## SrMgZn2Sn2 in P-3m1
ML-r2SCAN results
absorptive part ε$_2$ of the complex permittivity for 633 nm light: 31.5

## tetragonal Cd5 Ga2 Te1 in I4/mcm
ML-r2SCAN results
absorptive part ε$_2$ of the complex permittivity for 633 nm light: 31.9

## Ti2WLa6 in P6/mmm
ML-r2SCAN results
absorptive part ε$_2$ of the complex permittivity for 633 nm light: 26.6

## triclinic Hg1 Ir3 Pd13 Y15 in P$\bar{1}$
ML-r2SCAN results
absorptive part ε$_2$ of the complex permittivity for 633 nm light: 13.3

## orthorhombic La2 O1 Rh1 in Cmcm
ML-r2SCAN+rVV10 results
absorptive part ε$_2$ of the complex permittivity for 633 nm light: 15.5

## tetragonal Au4 Mg1 Sn5 in P4/mmm
ML-r2SCAN results
absorptive part ε$_2$ of the complex permittivity for 633 nm light: 20.9

## cubic Fe8 Ru1 S8 in Fm$\bar{3}$m
ML-r2SCAN results
absorptive part ε$_2$ of the complex permittivity for 633 nm light: 21.6

## hexagonal chromium monotelluride in P$\bar{6}$m2
ML-r2SCAN results
absorptive part ε$_2$ of the complex permittivity for 633 nm light: 5.3

## tetragonal Ir5 Si3 U1 in P4/mmm
ML-r2SCAN results
absorptive part ε$_2$ of the complex permittivity for 633 nm light: 21.6

## tetragonal Ni1 Si1 Ta4 in I422
ML-r2SCAN results
absorptive part ε$_2$ of the complex permittivity for 633 nm light: 20.8

## Nb3Ir2 in Pmc21
ML-r2SCAN results
absorptive part ε$_2$ of the complex permittivity for 633 nm light: 31.1

## tetragonal Na1 Sn3 Sr1 in I4mm
ML-r2SCAN results
absorptive part ε$_2$ of the complex permittivity for 633 nm light: 20.4

## Sc2Mg2C in R-3m
ML-r2SCAN results
absorptive part ε$_2$ of the complex permittivity for 633 nm light: 17.0

## tetragonal Be24 Ga9 In3 Nb2 Y1 in I4/m
ML-r2SCAN results
absorptive part ε$_2$ of the complex permittivity for 633 nm light: 27.2

## tetragonal Ir3 La2 Pd4 Ta1 in P$\bar{4}$m2
ML-r2SCAN results
absorptive part ε$_2$ of the complex permittivity for 633 nm light: 25.0

## orthorhombic Au3 Ni1 Sc2 in Pmm2
ML-r2SCAN results
absorptive part ε$_2$ of the complex permittivity for 633 nm light: 15.9